Surrogate-model predictions for known or invented materials (not calculations)

## Fr2UCuRhF11 (space group C2, No. 5)
ML-r2SCAN+U shifted to the HSE06 gap results
Abbe value: 9.1

## Lu2PdP (space group R-3m)
ML-r2SCAN results
energy of cohesion: 5.26 eV per atom